Estimated by a model fitted to DFT

With surrogate HSE06, we obtain for a complex of B replacing a Ge atom and an extra, interstitial Cr atom in diamond-cubic Ge (space group Fd-3m) (remark: shallow levels aren't counted) a charge transition level (+1/0) below the conduction band minimum of 0.44 eV.